A fitted model's guesses for materials that may not exist.

When the Na2Te(111) (Fm-3m)/BaSe3(001) (P-42_1m) interface is calculated with ML-r2SCAN+rVV10 (remark: this method failed a lab check), the interfacial work of separation is 0.3 J m-2.
We ran ML-r2SCAN+rVV10 on the ErAs(100) (Fm-3m)/TiC(100) (Fm-3m) interface (remark: this method failed a lab check) and found that its interfacial work of separation is 1.2 J m-2.
When P4/mmm CuAu(001) on P63mc CrN(10-10) is calculated with ML-r2SCAN+rVV10 (remark: this method failed a lab check), the interfacial work of separation is 2.9 J m-2.
We ran ML-r2SCAN+rVV10 on the GeSe(100) (Pnma)/LiZnN(100) (F-43m) interface (remark: this method failed a lab check) and found that its interfacial work of separation is 1.2 J m-2.
We ran ML-r2SCAN+rVV10 on I-42d CdSnAs2(110) on Pnma Rh2Ga(001) (remark: this method failed a lab check) and found that its interfacial work of separation is 2.3 J m-2.
We ran ML-r2SCAN+rVV10 on Fm-3m LaTe(100) on F-43m BAs(111)B, fit 2 (remark: this method failed a lab check) and found that its interfacial work of separation is 1.7 J m-2.
When the SrTl(110) (Pm-3m)/HfPdSn(110) (F-43m) interface is calculated with ML-r2SCAN+rVV10 (remark: this method failed a lab check), the interfacial work of separation is 2.0 J m-2.
When the Cu3Au(111) (Pm-3m)/HfO2(10-1) (P2_1/c) interface is calculated with ML-r2SCAN+rVV10 (remark: this method failed a lab check), the interfacial work of separation is 1.1 J m-2.
We ran ML-r2SCAN+rVV10 on the NaMgF3(010) (Pnma)/ZnWO4(110) (P2/c) interface (remark: this method failed a lab check) and found that its interfacial work of separation is 0.8 J m-2.
When the BAsO4(100) (I-4)/InP(111)A (F-43m) interface, coincidence cell 2 is calculated with ML-r2SCAN+rVV10 (remark: this method failed a lab check), the interfacial work of separation is 0.9 J m-2.
When the HfSiS(001) (P4/nmm)/FeNi3(110) (Pm-3m) interface is calculated with ML-r2SCAN+rVV10 (remark: this method failed a lab check), the interfacial work of separation is 1.9 J m-2.
When the Al(110) (Fm-3m)/BiInO3(010) (Pna2_1) interface is calculated with ML-r2SCAN+rVV10 (remark: this method failed a lab check), the interfacial work of separation is 2.2 J m-2.